Machine-learning estimates for materials that may not exist.

Calculations on melt-quenched amorphous Nb0.75Ti0.14Ge0.11Ox with ML-r2SCAN+rVV10 (remark: a learned potential made the glass) yield a volumetric mass density of 4.13 g/cm3.

Calculations on amorphous Sb50As37Te13 with ML-r2SCAN+rVV10 (remark: a learned potential made the glass) yield a volumetric mass density of 5.85 g/cm3.

With ML-r2SCAN+rVV10, we obtain for amorphous Al40Nb28Ni17Si15 oxide (remark: a learned potential made the glass) a volumetric mass density of 3.80 g/cm3.

Calculations on melt-quenched amorphous silicon magnesium oxynitride (Si0.6Mg0.4O0.382N0.812) with ML-r2SCAN+rVV10 (remark: a learned potential made the glass) yield a volumetric mass density of 2.92 g/cm3.